Q: What does ML-r2SCAN+rVV10 give for Rb3K3Sn2O3I4 (P-3m1)?
A: The hole mass is 2.61 m_e.

Task: estimate the ML-r2SCAN+rVV10 result for FrCs2Ca2EuBi3 (P-1).
Answer: hole mass 23.4 m_e

Q: What does ML-r2SCAN+rVV10 give for ordered Cd0.875Hg0.125Sb0.25P0.75 (Pnnm)?
A: The hole mass is 0.47 m_e.

Q: What does ML-r2SCAN+rVV10 give for C14H20N2O2S (P21)?
A: The hole mass is 10.8 m_e.

Task: estimate the ML-r2SCAN+U result for Ga(SiO3)F (P21/c).
Answer: hole mass 4.1 m_e

Task: estimate the ML-DFT-r2SCAN result for La2Y3Hf3FeN10 (Cm).
Answer: hole mass 1.52 m_e

Q: What does ML-DFT-r2SCAN give for CuHf2O5 (P212121)?
A: The hole mass is 14.2 m_e.

Task: estimate the ML-r2SCAN+rVV10 result for C20H24As2Cl2O4S4 (P-1).
Answer: hole mass 7.6 m_e

Q: What does ML-DFT-r2SCAN give for La2Cr3Te4O17 (P-1)?
A: The hole mass is 13.6 m_e.

Task: estimate the ML-r2SCAN+U+rVV10 result for Na6MnAt2Br6 (Fm-3m).
Answer: hole mass 2.02 m_e

Task: estimate the ML-r2SCAN+U result for YCr(BO3)2 (R-3).
Answer: hole mass 3.4 m_e

Task: estimate the ML-r2SCAN+rVV10 result for Eu2PoI2 (R-3m).
Answer: hole mass 8.9 m_e

Task: estimate the ML-r2SCAN+rVV10 result for CdCoS2 (I-42d).
Answer: hole mass 1.74 m_e

Q: What does ML-r2SCAN+U give for GaVO4 (C2/m)?
A: The hole mass is 3.6 m_e.

Q: What does ML-DFT-r2SCAN give for Rb2SrSnTe4 (I-42m)?
A: The hole mass is 1.03 m_e.

Task: estimate the ML-DFT-r2SCAN result for CsB9H14 (cesium tetradecahydrononaborate) (P21).
Answer: hole mass 14.1 m_e

Q: What does ML-r2SCAN+rVV10 give for KTlIn2Sn2Br12 (P-31c)?
A: The hole mass is 3.3 m_e.

Q: What does ML-DFT-r2SCAN give for Na6Hf3Mg6P10 (P-1)?
A: The hole mass is 0.88 m_e.

Task: estimate the ML-r2SCAN+U result for LaV2SnO6 (P21/c).
Answer: hole mass 5.8 m_e

Task: estimate the ML-r2SCAN+rVV10 result for C3K7P2NaO5 (P212121).
Answer: hole mass 12.1 m_e

Q: What does ML-r2SCAN+rVV10 give for PbSiS3 (Pnma)?
A: The hole mass is 1.11 m_e.

Task: estimate the ML-r2SCAN+U result for Li3Co3MnO8 (R-3m).
Answer: hole mass 4.4 m_e

Q: What does ML-DFT-r2SCAN give for Ca4AuSb3 (P212121)?
A: The hole mass is 0.50 m_e.

Q: What does ML-r2SCAN+rVV10 give for KSr2SiSnS7 (Cc)?
A: The hole mass is 5.6 m_e.